Calculated results with some random noise added

crystal; symmetry; system; method; remark; result
fluorite CaF2; -; one Y atom in place of a host Ca atom and the H interstitial on neighbouring sites; approximate HSE06; -; energy released by the reaction Y_Ca(+1) + H_i(-1) → Y_Ca–H_i(0) 0.74 eV
cubic BN; -; nearest-neighbor pair of a B vacancy and Mg at a B site; approximate HSE06; Mg_B–v_B can rearrange into a lower defect; defect-pair binding energy for Mg_B(-1) + v_B(-2) → Mg_B–v_B(-3) 0.27 eV
InGaZnO4; P2/m; nearest-neighbor pair of a H interstitial and Zn replacing a Ga atom, an ordered alloy; approximate HSE06; -; energy gain upon Zn_Ga(0) + H_i(+1) → Zn_Ga–H_i(+1) -0.29 eV
alpha-Ge; -; complex of substitutional Sb on the Ge site and a vacant Ge site at nearest-neighbour separation; approximate HSE06; -; energy lowering upon pairing, Sb_Ge(+1) + v_Ge(-4) → Sb_Ge–v_Ge(-3) 1.6 eV
monoclinic HfO2; P21/c; Ba occupying one Hf site paired with Sn substituting for Hf at nearest-neighbour distance; approximate HSE06; "the host may rearrange around Ba_Hf–Sn_Hf(+1); a lower state of Ba_Hf–Sn_Hf(+1) may be missing; the host may rearrange around Ba_Hf(+1); a lower state of Ba_Hf(+1) may be missing"; complex binding energy, Ba_Hf(+1) + Sn_Hf(0) → Ba_Hf–Sn_Hf(+1) 0.6 eV
α-quartz SiO2; -; Li interstitial and a single C atom replacing Si side by side; approximate HSE06; C_Si–Li_i can rearrange into a lower defect; neutral complex dissociation energy 2.24 eV
4H-SiC; -; As substituting for Si next to interstitial H; approximate HSE06; -; binding energy associated with As_Si(+1) + H_i(-1) → As_Si–H_i(0) 0.33 eV
zinc-blende InP; -; substitutional Sn on the In site and the V_In defect on neighbouring sites; approximate HSE06; "Sn_In–v_In(0) can rearrange into a lower defect; Sn_In–v_In can rearrange into a lower defect; v_In(0) can rearrange into a lower defect; the host may rearrange around v_In(0); v_In can rearrange into a lower defect"; binding energy in the neutral charge state 1.74 eV
bixbyite Y2O3; -; Ge occupying one Y site as a nearest neighbour of one H atom in an interstitial position; approximate HSE06; -; neutral-state association energy 3.11 eV
bixbyite In2O3; -; Ga atom occupying an In site paired with a Ti atom occupying an In site; approximate HSE06; -; neutral-state association energy -0.31 eV
diamond; -; 1NN complex of the Sn_C substitutional defect with Be at a site normally held by C; approximate HSE06; -; pair binding energy at total charge -2 -0.84 eV
β-Si3N4; P63/m; vacancy on the nitrogen site beside titanium replacing a silicon atom; approximate HSE06; -; binding energy (Fermi level at the conduction band's bottom) 0.65 eV
anatase TiO2; -; first-neighbour pair formed by Mg occupying one Ti site and an interstitial H atom; approximate HSE06; the host may rearrange around Mg_Ti–H_i(+1); binding energy of the +1 complex 0.03 eV
HfZrO4; Pc; C on the O site paired with C on the O site, an ordered alloy; approximate HSE06; a level of C_O–C_O may be missing; charge-neutral pair binding energy 4.55 eV
bulk 2H-WSe2; -; P substituting for Se next to the Re_W substitutional defect; approximate HSE06; the donor level of Re_W is probably too deep; neutral binding energy 1.4 eV
SiGe, ordered as zinc blende (the real alloy is random); -; O atom at an interstitial site beside interstitial H; approximate HSE06; -; fixed-charge binding energy for H_i(-1) + O_i(0) → H_i–O_i(-1) 0.15 eV
cubic GaAs; -; Mg_Ga-Si_Ga pair; approximate HSE06; -; binding energy (positive if they attract) (between neutral defects) 1.72 eV
hexagonal GaN; -; Si on Ga's site next to a vacancy of N; approximate HSE06; -; energy lowering upon pairing, Si_Ga(+1) + v_N(0) → Si_Ga–v_N(+1) -0.71 eV
monoclinic ZrO2; -; Nb_Zr-Sr_Zr pair; approximate HSE06; the host may rearrange around Sr_Zr(0); binding energy of the neutral pair 2.72 eV
θ-Al2O3; -; Hf_Al-V_Al pair; approximate HSE06; -; energy released by the reaction Hf_Al(+1) + v_Al(-1) → Hf_Al–v_Al(0) 0.59 eV
silicon; -; Al on Si's site next to interstitial C; approximate HSE06; Al_Si–C_i can rearrange into a lower defect; binding energy at E_F = the conduction band's bottom 0.6 eV
wurtzite AlN; -; Ge_Al-N_i complex; approximate HSE06; "the host may rearrange around Ge_Al–N_i(-4); Ge_Al–N_i(-4) may not be converged"; binding energy (positive if they attract) (Ge_Al(-1) + N_i(-3) → Ge_Al–N_i(-4)) 0.07 eV
beta-Ga2O3; -; Mg on Ga's site next to a vacancy of Ga; approximate HSE06; "Mg_Ga–v_Ga(+2) can rearrange into a lower defect; the host may rearrange around Mg_Ga–v_Ga(+2); Mg_Ga–v_Ga can rearrange into a lower defect; v_Ga(+1) can rearrange into a lower defect; the host may rearrange around v_Ga(+1); v_Ga can rearrange into a lower defect"; binding energy for Mg_Ga(+1) + v_Ga(+1) → Mg_Ga–v_Ga(+2) 0.2 eV
zircon-type ZrSiO4; -; nearest-neighbour configuration of the Y-on-Zr substitution and F on the O sublattice; approximate HSE06; -; binding energy (positive if they attract) (Fermi level at the valence band's top) 0.3 eV
zinc-blende GaP; -; Cd_Ga-Si_Ga complex; approximate HSE06; -; binding energy for E_F pinned at mid-gap 0.35 eV
hafnon (HfSiO4); -; N on O's site next to Si on Hf's site; approximate HSE06; -; binding energy (attraction positive) for N_O(-1) + Si_Hf(0) → N_O–Si_Hf(-1) 0.85 eV
wurtzite ZnO; -; O monovacancy as a nearest neighbour of the F_O substitutional defect; approximate HSE06; -; pair binding energy at total charge +3 -0.73 eV